Surrogate-model predictions

ML-HSE06 hybrid DFT gives the Nb–Ni complex (Nb_La–Ni_La) in hexagonal La2O3 in P-3m1, trigonal (remark: shallow levels aren't counted) a transition level ε(−4/−5) measured from the VBM of 5.26 eV. surrogate HSE06 hybrid DFT predicts that the Ge–Na complex (Ge_Al–Na_Al) in theta-Al2O3 (remark: shallow levels aren't counted) has a transition level ε(0/−1) measured from the VBM of 1.11 eV. ML-estimated r2SCAN meta-GGA predicts that Hf interstitial migration in 4H-SiC (q = +1) has a migration barrier of 2.16 eV. ML-predicted HSE06 hybrid DFT gives the Sc–Co complex (Sc_Hf–Co_i) in monoclinic HfO2 in P21/c, monoclinic (remark: shallow levels aren't counted) a transition level ε(+2/+1) measured down from the CBM of 4.04 eV.